crystal & symmetry & system & method & remark & result \\
\hline
KNaCuO$_2$ & P2$_1$/c & - & ML-HSE06 & - & electronic permittivity 3.13 \\
amorphous Si77K14Zr9 oxide & - & - & ML-r2SCAN+rVV10 & a learned potential made the glass & formation energy -2.99 eV/atom \\
C2/m Pt3Si(10-1) on P4/nmm LaCuOS(102) & - & - & ML-r2SCAN+rVV10 & this method failed a lab check & work of separation 1.63 J/m² \\
La3CuSnSe7 & P63 & - & ML-r2SCAN+rVV10 & - & predicted band gap 1.63 eV \\
YB (113) surface & P4/mmm & - & ML-r2SCAN & - & surface energy 1.16 J/m² \\
AlP(110)–ZrGa interface & - & - & ML-r2SCAN & - & interface energy 0.26 J/m² \\
Ge$_{32}$As$_{11}$Te$_{57}$ glass (at.%) & - & - & ML-r2SCAN with HSE06's shift & a learned potential made the glass; this method failed a lab check & predicted Tauc gap 0.52 eV \\
Sr3Al2As4 & C2/c & S on As's site, in the growth that favours it most & ML-r2SCAN+rVV10 with HSE06 band edges & further charges may be stable & formation energy with Fermi level in mid gap 0.97 eV \\